Estimates for ideal, clean interfaces

Within estimated r2SCAN+rVV10, an Y2BiO2(001) (I4/mmm)/Sr2Ru3O10(10-1) (C2/m) stack is found to have a work of separation of 3.81 J/m².
F-43m CdTe(110) on R-3c LaAlO3(11-20) was studied in estimated r2SCAN+rVV10, where its work of separation equals 0.47 J/m².
Within estimated r2SCAN+rVV10, a Cr2AlC(0001) (P63/mmc)/AuZn(111) (Pm-3m) stack is found to have a work of separation of 3.45 J/m².
Within estimated r2SCAN+rVV10, a Ta2Se3(10-1) (P21/m)/CoSn2(100) (I4/mcm) stack is found to have a work of separation of 0.58 J/m².